Machine-learning estimates, not calculations

Task: estimate the estimated HSE06 result for I occupying one O site next to In on the Ga sublattice in β-Ga2O3.
Answer: charge-conserving binding energy for I_O(+2) + In_Ga(0) → I_O–In_Ga(+2) -0.04 eV

Task: estimate the surrogate HSE06 result for Al on Ge's site next to S on O's site in rutile GeO2.
Answer: stabilization energy of the pair in Al_Ge(-1) + S_O(+2) → Al_Ge–S_O(+1) 1.06 eV

Q: What does surrogate HSE06 give for the nearest-neighbour pair of a single O atom replacing N and Be at an interstitial site in wurtzite GaN (P63mc)?
A: The defect-pair binding energy for O_N(+1) + Be_i(+2) + 2 e⁻ → O_N–Be_i(+1) is 0.04 eV.

Q: What does surrogate HSE06 give for Ag at a Si site next to Hf in place of one Si atom in β-Si3N4?
A: The energy gain upon Ag_Si(+1) + Hf_Si(0) → Ag_Si–Hf_Si(+1) is 0.35 eV.

Q: What does ML-estimated HSE06 give for C on O's site next to interstitial Cl in B1 MgO?
A: The equilibrium binding energy at the conduction band's bottom is -0.12 eV.

Task: estimate the ML-predicted HSE06 result for Hf substituting for Si paired with Y on the Si site in sinoite (Si2N2O).
Answer: fixed-charge binding energy for Hf_Si(0) + Y_Si(0) → Hf_Si–Y_Si(0) 0.44 eV

Q: What does ML-HSE06 give for Zn substituting for Zr in the first coordination shell of Sc at a site normally held by Zr in Hf0.5Zr0.5O2 in hafnia's polar orthorhombic form, with Hf and Zr in alternate (001) planes?
A: The binding energy of the -1 complex is 0.52 eV.

Q: What does ML-estimated HSE06 give for Mo on the In site next to a Re_In substitution in bixbyite In2O3?
A: The binding energy (positive if they attract) (Mo_In(+2) + Re_In(+2) → Mo_In–Re_In(+4)) is -1.2 eV.

Task: estimate the estimated HSE06 result for K substituting for Al paired with substitutional S on the O sublattice in θ-Al2O3.
Answer: neutral-state association energy 2.96 eV

Q: What does estimated HSE06 give for the As-on-C substitution as a nearest neighbour of interstitial Cl in C (Fd-3m)?
A: The binding energy associated with As_C(+1) + Cl_i(-1) → As_C–Cl_i(0) is 1.73 eV.

Task: estimate the estimated HSE06 result for As on Si's site next to Pd on Si's site in silicon.
Answer: binding energy of the pair in charge state +1 0.46 eV

Q: What does ML-estimated HSE06 give for a single C atom replacing Zn and Nb at a site normally held by Zn on neighbouring sites in wurtzite ZnO?
A: The binding energy for C_Zn(+1) + Nb_Zn(+1) → C_Zn–Nb_Zn(+2) is 0.62 eV.

Task: estimate the estimated HSE06 result for a complex of As occupying one P site and the H interstitial at nearest-neighbour separation in zinc-blende InP (F-43m).
Answer: pair binding energy (As_P(0) + H_i(-1) → As_P–H_i(-1)) 0.22 eV

Task: estimate the ML-predicted HSE06 result for In on C's site next to a vacancy of Si in 4H-SiC (P63mc).
Answer: binding energy evaluated at the valence band's top 4.85 eV

Task: estimate the ML-predicted HSE06 result for the first-neighbour pair formed by the K interstitial and one Si atom in place of a host Cd atom in zinc-blende CdTe.
Answer: binding energy (Fermi level at mid-gap) -0.53 eV

Task: estimate the estimated HSE06 result for the Ti-on-Mo substitution and Re at a site normally held by Mo on neighbouring sites in bulk 2H-MoS2.
Answer: complex binding energy, Re_Mo(+1) + Ti_Mo(-2) → Re_Mo–Ti_Mo(-1) 0.84 eV

Task: estimate the ML-predicted HSE06 result for one Ni atom in an interstitial position paired with Mg at a site normally held by Hf at nearest-neighbour distance in monoclinic HfO2.
Answer: binding energy (attraction positive) for Mg_Hf(-2) + Ni_i(+2) → Mg_Hf–Ni_i(0) 1.94 eV

Q: What does ML-HSE06 give for Nb on Si's site next to Zn on Si's site in α-quartz SiO2?
A: The binding energy (positive if they attract) (Nb_Si(+1) + Zn_Si(-1) → Nb_Si–Zn_Si(0)) is 1.6 eV.

Task: estimate the estimated HSE06 result for the Ga_Ge-Pt_Ge pair in diamond-cubic Ge (Fd-3m).
Answer: neutral-state association energy 0.58 eV

Task: estimate the ML-predicted HSE06 result for the Fe-on-Sn substitution directly beside the As-on-O substitution in rutile SnO2 (P42/mnm).
Answer: reaction energy gain for As_O(+3) + Fe_Sn(0) → As_O–Fe_Sn(+3) 1.35 eV

Task: estimate the ML-estimated HSE06 result for a complex of F on the O site and a Nb atom occupying an In site in InGaZnO4 (P2/m) (an ordered alloy).
Answer: neutral binding energy -0.61 eV

Q: What does ML-predicted HSE06 give for a single N atom replacing O directly beside Ta on the Hf sublattice in HfSiO4 (I41/amd)?
A: The fixed-charge binding energy for N_O(+5) + Ta_Hf(+1) → N_O–Ta_Hf(+6) is -1.88 eV.

Task: estimate the estimated HSE06 result for substitutional chlorine on the oxygen sublattice paired with an extra, interstitial iron atom in anatase (TiO2).
Answer: binding energy evaluated at mid-gap -0.21 eV

Task: estimate the surrogate HSE06 result for a N interstitial beside Sc at a Zr site in monoclinic ZrO2.
Answer: binding energy (attraction positive) for Sc_Zr(-1) + N_i(-2) → Sc_Zr–N_i(-3) -0.29 eV